compound & symmetry & method & intraband plasma frequency [eV] \\
\hline
Pt2Ho5 & R-3m, no. 166 & ML-r²SCAN & 2.12 \\
Nb18PuEu3Cl56 & R-3, no. 148 & ML-r2SCAN+rVV10 & 0.27 \\
ScAu2Ga2 & I4/mmm & ML-r²SCAN & 5.78 \\
AmCu4LaCa2O12 & Pm, no. 6 & ML-r2SCAN+U & 1.57 \\
Al2Pt5W & I4/mmm, no. 139 & ML-r²SCAN & 3.62 \\
V4Al9Ti12Ta & P1, no. 1 & ML-r²SCAN & 1.39 \\
Pd9LiSe8S & Pc, no. 7 & ML-r²SCAN & 1.87 \\
Pd3Y2OGe4 & P-4m2, no. 115 & ML-r²SCAN & 4.28 \\
LaPt4As2 & P42/mnm & ML-r²SCAN & 3.39 \\
Ni11Cu3Fe3Mn3Zr6 & I-4, no. 82 & ML-r²SCAN & 2.24 \\
Pd3InBi2 & Cmcm & ML-r²SCAN & 5.18 \\
Fe6Zn5Ir & Immm, no. 71 & ML-r²SCAN & 4.36 \\